{"compound": "tetragonal NiSc (001) surface", "space_group": "P4/mmm", "method": "ML-RPBE", "N adsorption energy (RPBE) [eV]": -2.09}
{"compound": "Mg6In2Ga", "space_group": "C2/m", "system": "(100) surface", "method": "ML-BEEF-vdW, on RPBE's structures", "E_ads(C) from BEEF-vdW [eV]": 3.29}
{"compound": "hexagonal CoTa₂C (101̄0) surface", "space_group": "P6₃/mmc", "method": "an ML model of the study of adsorption in HSE06+D4 (starting from r2SCAN's structures)", "HSE06+D4 adsorption energy of hydrogen [eV]": -1.13}
{"compound": "rhombohedral BiCa₂C (0001) surface", "space_group": "R3̄m", "method": "ML-RPBE", "H adsorption energy (RPBE) [eV]": -0.29}
{"compound": "cubic In₂Ni₆Ho₃ (310) surface", "space_group": "Im3̄m", "method": "ML-RPBE", "S adsorption energy (RPBE) [eV]": -3.00}
{"compound": "monoclinic Ir₂BaSi₉ (110) surface", "space_group": "C2/c", "method": "an ML model of the study of adsorption in HSE06+D4 (starting from r2SCAN+rVV10's structures)", "HSE06+D4 adsorption energy of sulfur [eV]": -1.76}
{"compound": "hexagonal Pt₅Sn₃AgGa₃ (112̄0) surface", "space_group": "P6₃", "method": "ML-r²SCAN", "r²SCAN ΔE_ads(H) [eV]": -0.36}
{"compound": "orthorhombic Sn₁₄Rh₃ (111) surface", "space_group": "Fddd", "method": "an ML model of the study of adsorption in HSE06 (starting from r2SCAN's structures)", "adsorption energy E_ads of OH calculated with the HSE06 hybrid functional [eV]": -0.01}
{"compound": "tetragonal ZnPt₂Ge (112) surface", "space_group": "I4/mmm", "method": "ML-RPBE", "O adsorption energy (RPBE) [eV]": 1.09}
{"compound": "monoclinic ordered In₀.₂₅Ga₀.₇₅Te (001) surface", "space_group": "Pm", "method": "an ML model of the study of adsorption in HSE06 (starting from r2SCAN's structures)", "S adsorption energy (HSE06) [eV]": 1.02}
{"compound": "monoclinic ordered CuNi₃Mo₀.₈W₁.₂ (110) surface", "space_group": "C2/m", "method": "ML-RPBE", "ΔE_ads(CO) at the RPBE level [eV]": -1.72}
{"compound": "GaSi", "space_group": "F-43m", "system": "(110) surface", "method": "ML-r²SCAN", "CH₃ adsorption energy (r2SCAN) [eV]": 0.18}
{"compound": "monoclinic Pd₁₂Fe₂₁Al₁₁Nb₂ (510) surface", "space_group": "C2/m", "method": "ML-r²SCAN", "COOH adsorption energy (r2SCAN) [eV]": -1.83}
{"compound": "monoclinic Pd₃Ru₃Ce₂B₄ (101) surface", "space_group": "P2/m", "method": "ML-RPBE", "S adsorption energy (RPBE) [eV]": -2.40}
{"compound": "orthorhombic Ni₅Fe₃ (221) surface", "space_group": "Cmmm", "method": "ML-RPBE", "S adsorption energy (RPBE) [eV]": -1.76}
{"compound": "orthorhombic Mo₃LiO₂C₂ (010) surface", "space_group": "Pmm2", "method": "ML-r²SCAN", "r²SCAN ΔE_ads(H) [eV]": -0.64}
{"compound": "trigonal AlW₃Ta₄ (0001) surface", "space_group": "P31m", "method": "ML-RPBE", "H adsorption energy (RPBE) [eV]": -0.74}
{"compound": "monoclinic GaCo₁₅B₁₆ (010) surface", "space_group": "Cm", "method": "ML-RPBE", "C adsorption energy (RPBE) [eV]": 2.47}
{"compound": "cubic Al₃Nb₃C (210) surface", "space_group": "Fd3̄m", "method": "an ML model of the study of adsorption in HSE06+D4 (starting from r2SCAN's structures)", "HSE06+D4 adsorption energy of oxygen [eV]": -2.48}
{"compound": "tetragonal InSc₅Ge₂ (111) surface", "space_group": "I4/mcm", "method": "ML-RPBE", "ΔE_ads(OH) at the RPBE level [eV]": -2.55}
{"compound": "tetragonal CuRh₂Sb (111) surface", "space_group": "P4/mmm", "method": "an ML model of the study of adsorption in HSE06+D4 (starting from r2SCAN's structures)", "HSE06+D4 adsorption energy of hydrogen [eV]": -0.91}
{"compound": "monoclinic CdPtPd₆ (112) surface", "space_group": "C2/m", "method": "an ML model of the study of adsorption in HSE06+D4 (starting from r2SCAN's structures)", "HSE06+D4 adsorption energy of fluorine [eV]": 0.35}
{"compound": "Li5Ge2BO8", "space_group": "P1", "system": "(001) surface", "method": "an ML model of the study of adsorption in HSE06 (starting from r2SCAN's structures)", "H adsorption energy (HSE06) [eV]": 0.73}
{"compound": "rhombohedral Nb₆YSe₈ (112̄0) surface", "space_group": "R3̄", "method": "an ML model of the study of adsorption in HSE06 (starting from r2SCAN+rVV10's structures)", "adsorption energy E_ads of CO calculated with the HSE06 hybrid functional [eV]": -1.90}
{"compound": "cubic Cu₂CaGe (111) surface", "space_group": "Fm3̄m", "method": "ML-BEEF-vdW, on RPBE's structures", "E_ads(N) from BEEF-vdW [eV]": -0.09}
{"compound": "monoclinic Sc₃PTe₃ (001) surface", "space_group": "P2₁/m", "method": "ML-r²SCAN", "r²SCAN ΔE_ads(N) [eV]": 0.51}
{"compound": "hexagonal ReTaSi (0001) surface", "space_group": "P6̄2m", "method": "ML-RPBE", "O adsorption energy (RPBE) [eV]": -1.63}
{"compound": "Mg4Zr2Zn4CuPt", "space_group": "I4/mmm", "system": "(112) surface", "method": "an ML model of the study of adsorption in HSE06+D4 (starting from r2SCAN's structures)", "HSE06+D4 adsorption energy of sulfur [eV]": -3.01}
{"compound": "hexagonal Dy₃KS₄ (101̄2) surface", "space_group": "P6₃/mmc", "method": "ML-r²SCAN", "HCOO adsorption energy (r2SCAN) [eV]": -3.69}
{"compound": "hexagonal BiCo (112̄0) surface", "space_group": "P6₃/mmc", "method": "an ML model of the study of adsorption in HSE06 (starting from r2SCAN's structures)", "S adsorption energy (HSE06) [eV]": -1.20}
{"compound": "orthorhombic Mn₂Cr₂BaBAs₄ (112) surface", "space_group": "Immm", "method": "an ML model of the study of adsorption in HSE06 (starting from r2SCAN's structures)", "C adsorption energy (HSE06) [eV]": 3.07}
{"compound": "rhombohedral ZnSr₂Ge (112̄0) surface", "space_group": "R3m", "method": "ML-RPBE", "ΔE_ads(OH) at the RPBE level [eV]": -1.96}